Estimated by a model fitted to DFT

Formula	Functional	Remark	Separation work [J m-2]
Fm-3m ThSe(100) on P-4m2 InGaSb2(001) [zincblende (100)]	surrogate r2SCAN+rVV10	this method failed a lab check: work of separation	1.23
film of hexagonal LaBr3(10-10) on cubic CdTe(111)B	surrogate r2SCAN+rVV10	-	0.26
film of hexagonal Zr3Al3C5(0001) on orthorhombic PtSi(101)	surrogate r2SCAN+rVV10	-	2.92
Fm-3m NbN(100) on Pm-3m RuAl(100)	surrogate r2SCAN+rVV10	-	6.26